Approximate values from a learned model for real and hypothetical materials (not simulated directly):

We ran ML-r2SCAN+D3 on glassy As-S-Ga (30 at.% S and 6 at.% Ga, balance As) (remark: a learned potential made the glass) and found that its formation energy E_f is -0.04 eV/atom.

When C10H24Cl2GeBi2 (space group C2/c) is calculated with ML-r2SCAN+rVV10, the effective mass (holes) is 5.7 m0.

We ran ML-r2SCAN meta-GGA on trigonal Ti5Pt2AuC4 (space group P-3m1) and found that its formation enthalpy is -0.86 eV/atom.

We ran ML-r2SCAN+rVV10 on trigonal FrRb2H3 (space group P-3m1) and found that its electron effective mass m* is 0.46 m0.